These calculated values have been blurred a little, so none is exact.

Applied to Al on Hf's site next to Y on Zr's site in HfZrO4 (Pc, an ordered alloy) (remark: the host may rearrange around Al_Hf–Y_Zr(0)), approximate hybrid DFT (HSE06) gives the metastable (0/1-) thermodynamic transition level below the conduction band edge as 3.51 eV.
For the metastable (1-/2-) thermodynamic transition level below the conduction band edge of a defect pair of tin on the hafnium site and nitrogen on the oxygen site in baddeleyite-type HfO2, approximate hybrid DFT (HSE06) yields about 0.38 eV.
System: a defect pair of a vacancy on the strontium sublattice and sodium on the strontium site in tetragonal O3SrTi (I4/mcm) (remark: sensitive to the host's soft mode; the perfect host can distort, which the reference lacks; the host may rearrange around Na_Sr–v_Sr(0)); functional: approximate hybrid DFT (HSE06); metastable (0/1-) thermodynamic transition level below the conduction band edge: about 2.31 eV.
For a defect pair of gallium on the aluminum site and carbon on the aluminum site in corundum (Al2O3), approximate hybrid DFT (HSE06) gives the metastable (2-/3-) thermodynamic transition level below the conduction band edge as 1.82 eV.
Evaluating the metastable (2+/1+) thermodynamic transition level below the conduction band edge for a defect pair of silicon on the gallium site and oxygen on the phosphorus site in GaP with approximate hybrid DFT (HSE06) gives about 1.1 eV.
Approximate hybrid DFT (HSE06) puts the metastable (2+/1+) thermodynamic transition level below the conduction band edge for a defect pair of a fluorine interstitial defect and nitrogen on the oxygen site in cubic In2O3 (remark: N_O–F_i(+1) can rearrange into a lower defect; the host may rearrange around N_O–F_i(+1); N_O–F_i(+2) may not be converged; N_O–F_i can rearrange into a lower defect) at 1.4 eV.
For a system consisting of a defect pair of yttrium on the titanium site and magnesium on the titanium site in anatase (O2Ti), the approximate hybrid DFT (HSE06) metastable (1-/2-) thermodynamic transition level below the conduction band edge is about 1.5 eV.
The table lists the approximate hybrid DFT (HSE06) metastable (3+/2+) thermodynamic transition level below the conduction band edge for a defect pair of nitrogen on the oxygen site and hafnium on the aluminum site in rhombohedral perovskite AlLaO3 as 4.43 eV.
For reference, the approximate hybrid DFT (HSE06) metastable (3+/2+) thermodynamic transition level below the conduction band edge for a defect pair of a hydrogen interstitial defect and a vacancy on the sulfur sublattice in zinc-blende SZn (F-43m) is about 1.6 eV.
Applied to a defect pair of carbon on the oxygen site and carbon on the oxygen site in α-quartz O2Si, approximate hybrid DFT (HSE06) gives the metastable (1+/0) thermodynamic transition level below the conduction band edge as 5.48 eV.
The approximate hybrid DFT (HSE06) value of the metastable (1+/0) thermodynamic transition level below the conduction band edge for a defect pair of yttrium on the hafnium site and aluminum on the silicon site in HfO4Si (I41/amd) (remark: the host may rearrange around Al_Si–Y_Hf(+1)) is about 7.1 eV.
[approximate hybrid DFT (HSE06)] The metastable (2-/3-) thermodynamic transition level below the conduction band edge for a defect pair of strontium on the hafnium site and fluorine on the oxygen site in ordered Hf0.5Zr0.5O2 (Pc, chemically ordered alloy) is 0.44 eV.
For a defect pair of a vacancy on the gallium sublattice and nitrogen on the oxygen site in β-Ga2O3 (C2/m) (remark: N_O–v_Ga(+1) can rearrange into a lower defect; N_O–v_Ga can rearrange into a lower defect), we find the approximate hybrid DFT (HSE06) metastable (1+/0) thermodynamic transition level below the conduction band edge to be about 1.5 eV.
